Estimates for ideal, clean interfaces

the AgMg (110)/Ti-terminated Ti5Si3 (0001) interface was studied in ML-predicted r2SCAN+rVV10 (remark: this method has passed no lab check, and failed one on pairs that react), where its work of separation equals 2.34 J/m².
Lu (0001)/K3Bi (10-10) was studied in ML-predicted r2SCAN+rVV10 (remark: this method failed a lab check: work of separation), where its work of separation equals 0.73 J/m².
the Ti (0001)/NbSi2 (11−21) interface was studied in ML-predicted r2SCAN+rVV10 (remark: this method has passed no lab check, and failed one on pairs that react), where its work of separation equals 4.37 J/m².
Within ML-predicted r2SCAN+rVV10, Ir2Si (100)/PtIn2 (111) is found to have a work of separation of 2.86 J/m².
Within ML-predicted r2SCAN+rVV10, Pm-3m ZrIr3(111) on Fd-3m SrPd2(111) is found to have a work of separation of 3.14 J/m².
Within ML-predicted r2SCAN+rVV10, Pd2Si (11-21)/LaGaO3 (110) (remark: this method failed a lab check: work of separation) is found to have a work of separation of 1.17 J/m².
Fd-3m ZrMo2(100) on I4/m Zr5Te4(110) was studied in ML-predicted r2SCAN+rVV10, where its work of separation equals 2.15 J/m².
Within ML-predicted r2SCAN+rVV10, Ba2BiSbO6 (11-20)/tetragonal HfO2 (101) is found to have a work of separation of 1.49 J/m².
ScPt (111)/RuS2 (100) was studied in ML-predicted r2SCAN+rVV10 (remark: this method failed a lab check: work of separation), where its work of separation equals 2.51 J/m².
Cmcm Hf3AlN(021) on P-3m1 Co2AlSi2(0001) was studied in ML-predicted r2SCAN+rVV10, where its work of separation equals 3.86 J/m².
HfB2 (0001)/MgPSe3 (0001) was studied in ML-predicted r2SCAN+rVV10 (remark: this method failed a lab check: work of separation), where its work of separation equals 3.35 J/m².
Within ML-predicted r2SCAN+rVV10, PtTe (0001)/RhSi (100) is found to have a work of separation of 1.22 J/m².